Surrogate-model predictions

1. zinc-blende BAs, nearest-neighbor pair of substitutional Te on the As sublattice and substitutional Hf on the B sublattice: ML-estimated HSE06 (remark: shallow levels aren't counted) (+1/0) level measured from the valence band maximum 1.63 eV
2. Si2N2O (Cmc21), F on N's site next to interstitial vanadium (V, which isn't a vacancy): surrogate HSE (remark: shallow levels aren't counted) charge-state transition level (2-/3-) referenced to the VBM 6.48 eV